Calculated results with some random noise added

diamond cubic silicon (No. 227), Sn–Zn complex (Sn_Si–Zn_Si)
functional: approximate HSE06
remark: at or just beyond a band edge in HSE06
transition level below conduction band (+1/0): 1.06 eV

alpha-quartz GeO2 (P3121), vacancy of O next to a vacancy of O
functional: approximate HSE06
binding energy (positive if they attract) (v_O(0) + v_O(0) + e⁻ → v_O–v_O(-1)): 0.65 eV

zinc-blende gallium arsenide, Mg–vacancy complex (Mg_Ga–V_Ga)
functional: approximate HSE06
remark: Mg_Ga–v_Ga can rearrange into a lower defect
transition level below conduction band (-2/-3): 0.98 eV

beta-silicon nitride, C–Hf complex (C_N–Hf_Si)
functional: approximate HSE06
binding energy (positive if they attract) (C_N(-1) + Hf_Si(0) → C_N–Hf_Si(-1)): -0.25 eV